Neural-network predictions for possibly hypothetical materials (not simulated directly).

With ML-r²SCAN+rVV10, we obtain for K2S6UZr in Fm-3m a hole mass of 0.66 m0. Calculations on dysprosium indate in Pnma with ML-r²SCAN yield a hole mass of 1.63 m0. With ML-r²SCAN+rVV10, we obtain for Sb8H8Cl2CoN4Se2 in C2/c a hole mass of 3.03 m0. Calculations on amidopyrine in P2_1 with ML-r²SCAN+rVV10 yield a hole mass of 9.5 m0. With ML-r²SCAN+U, we obtain for Bi2CaFe10O18Sc in R3 a hole mass of 12.3 m0. With ML-r²SCAN, we obtain for Lu2O12S3 in F222 a hole mass of 13.1 m0. Calculations on C7H5N4Tl in C2/c with ML-r²SCAN+rVV10 yield a hole mass of 4.6 m0. Calculations on GeO3TeZr in Cmc2_1 with ML-r²SCAN+rVV10 yield a hole mass of 0.55 m0. Calculations on F10InMnV2 in I4mm with ML-r²SCAN+U yield a hole mass of 13.1 m0. With ML-r²SCAN, we obtain for dipotassium fluorophosphate in C2/c a hole mass of 11.6 m0. Calculations on Co4Si2PtO12 in P21/c with ML-r²SCAN yield a hole mass of 5.4 m0. With ML-r²SCAN+rVV10, we obtain for K3Rb21Ag24Sb14As2 in Pbcn a hole mass of 1.59 m0. With ML-r²SCAN+rVV10, we obtain for K2AgInCl6 in P21/c a hole mass of 1.18 m0. Calculations on Mg4O7V3 in C2/m with ML-r²SCAN yield a hole mass of 9.0 m0. With ML-r²SCAN+U, we obtain for Ni2Mn2Cr2O9 in P-3c1 a hole mass of 6.2 m0. With an ML model of a calculation of effective masses (r²SCAN on HSE06's structure, without spin-orbit coupling), we obtain for CsHPb26Se26 in Fm-3m an average hole effective mass of 0.198 m0. With ML-r²SCAN+rVV10, we obtain for C12H12Br2NiN4O6 in Fdd2 a hole mass of 8.4 m0. With ML-r²SCAN+rVV10, we obtain for Hg2NaS4Tl in I-42m a hole mass of 0.89 m0. With ML-r²SCAN+U, we obtain for GeNpO3 in Imma a hole mass of 2.92 m0. With ML-r²SCAN, we obtain for GaRbS2 in C2/c a hole mass of 2.24 m0. With ML-r²SCAN, we obtain for B2MoO6Sc in Pca2_1 a hole mass of 10.7 m0. With ML-r²SCAN+rVV10, we obtain for Al9B18CrO48Y3 in C2 a hole mass of 10.8 m0. With ML-r²SCAN+rVV10, without spin-orbit coupling, averaged at 300 K, over all directions, we obtain for GaInO6Y2 in R3c an average hole effective mass of 2.53 m0. With ML-r²SCAN+rVV10, we obtain for Cl4Cs2Mg in I4/mmm a hole mass of 3.5 m0. Calculations on MoO10Sb2Te2 in C2/c with ML-r²SCAN+rVV10 yield a hole mass of 2.26 m0. With ML-r²SCAN, we obtain for AgO3Rb3 in P-1 a hole mass of 9.4 m0. With ML-r²SCAN, we obtain for CaF4Sn in C2/c a hole mass of 2.22 m0. Calculations on BiGdO2Rb2S2 in P4mm with ML-r²SCAN yield a hole mass of 1.25 m0. Calculations on BaMoN4Sr2 in Pmn2_1 with ML-r²SCAN yield a hole mass of 2.65 m0. Calculations on Ag2Br8NaNb in P-1 with ML-r²SCAN+rVV10 yield a hole mass of 1.40 m0. Calculations on KPb2IO6 in P21/c with ML-r²SCAN yield a hole mass of 3.6 m0. With ML-r²SCAN+rVV10, we obtain for AgNaS3U in Cmcm a hole mass of 5.1 m0.